Estimates, from a fitted model

Table. ML-estimated lattice constant a [ångströms].
K₄Zr₂Ge₂.₉₅Si₀.₀₅O₁₂ (R3̄c), 7.88
Cs₆ZnSe₄ (P6₃mc), 10.92
As₇Hf₃ (P6₃/mmc), 4.928
YMnPO (P4/nmm), 3.897
Be0.32Zn0.68O (P63mc), 3.279
Mn₃Cu₀.₃Ge₀.₇N₀.₉ (Pm3̄m), 4.235
RbSi2B0.95Bi0.05O6 (I41/acd), 11.54
Ni2Ti0.69V0.31Sn (Fm-3m), 6.55